# ML estimates for materials that may not exist

| Compound | Functional | Interface dipole potential step ΔV [eV] |
|---|---|---|
| cubic GaP(110) on top of orthorhombic LaOS(201) | ML-r2SCAN+rVV10 | 1.16 |
| hexagonal Zr(0001) on top of orthorhombic Zn2SnO4(100) [spinel (110)] | ML-r2SCAN+rVV10 | 0.01 |
| orthorhombic CaZrO3(100) on top of tetragonal Zn3P2(100) | ML-r2SCAN+rVV10 | -1.28 |
| cubic ZrRu(110) on top of cubic ZnS(110) | ML-r2SCAN+rVV10 | 0.15 |
| Im-3m Mo(110) on P42/ncm AuI(001), fit 2 | ML-r2SCAN+rVV10 | 0.10 |
| Fm-3m LiBr(100) on P63mc ZnO(11-20) | ML-r2SCAN+rVV10 | -0.13 |
| Pmmn Cu3Sn(001) on P-62m CaP(10-10) | ML-r2SCAN+rVV10 | 1.78 |
| cubic Mo3Si(100) on top of rhombohedral B6P(10-11) | ML-r2SCAN+rVV10 | -1.29 |
| R-3m KDyS2(10-14) on R3m ZrCl2(0001) | ML-r2SCAN+rVV10 | 0.09 |
| P6/mmm TaB2(0001) on I4122 CdAs2(110) | ML-r2SCAN+rVV10 | 1.23 |
| tetragonal TaAs(001) on top of cubic ZnSe(100) | ML-r2SCAN+rVV10 | -1.39 |
| cubic Li2S(110) on top of monoclinic Ba3As14(010), coincidence cell 2 | ML-r2SCAN+rVV10 | -0.62 |
| monoclinic AlNbO4(001) on top of rhombohedral MoS2(0001) | ML-r2SCAN+rVV10 | 0.08 |
| hexagonal TaSi2(10-10) on top of cubic Ge(100) | ML-r2SCAN+rVV10 | -0.77 |
| R-3c LaAlO3(0001) on F-43m GaAs(110) | ML-r2SCAN+rVV10 | -1.90 |
| P6/mmm SrPd5(10-10) on Pca21 HfO2(110) | ML-r2SCAN+rVV10 | 0.77 |
| monoclinic Ta2O5(100) on top of cubic CaF2(111) | ML-r2SCAN+rVV10 | 1.29 |
| cubic SrF2(111) on top of cubic In2O3(100) | ML-r2SCAN+rVV10 | -0.68 |
| trigonal CaMg2N2(0001) on top of rhombohedral CdCN2(11-20) | ML-r2SCAN+rVV10 | -0.66 |
| cubic AlAs(110) on top of rhombohedral MgCN2(01-12) | ML-r2SCAN+rVV10 | 1.65 |
| Cmcm ScGe(010) on Pmc21 InGaN2(100) [wurtzite (11-20)] | ML-r2SCAN+rVV10 | -1.14 |
| Pnma BaH2(100) on R-3m CdCl2(0001) | ML-r2SCAN+rVV10 | 0.13 |
| P63/mmc YCuO2(11-20) on P4/nmm WO3(001) | ML-r2SCAN+rVV10 | -2.17 |
| rhombohedral NaInS2(10-14) on top of monoclinic Ga2O3(100) | ML-r2SCAN+rVV10 | -0.47 |
| cubic CsF(100) on top of cubic CdSe(110), coincidence cell 2 | ML-r2SCAN+rVV10 | -1.88 |
| cubic Ra(110) on top of orthorhombic GdGaO3(001) | ML-r2SCAN+rVV10 | -0.84 |
| hexagonal YSi2(10-10) on top of orthorhombic FeSe2(001) | ML-r2SCAN+rVV10 | -0.18 |
| cubic MgO(100) on top of trigonal SrMg2Sb2(10-11) | ML-r2SCAN+rVV10 | -0.97 |
| monoclinic ZrO2(110) on top of monoclinic BaO2H2(001) | ML-r2SCAN+rVV10 | 1.61 |
| cubic HoRh(110) on top of orthorhombic Ca2Si(011) | ML-r2SCAN+rVV10 | 1.32 |
| cubic Cu3NbSe4(110) on top of orthorhombic Te2SO7(110) | ML-r2SCAN+rVV10 | -0.28 |
| hexagonal La(0001) on top of cubic Li2O(111) | ML-r2SCAN+rVV10 | 2.31 |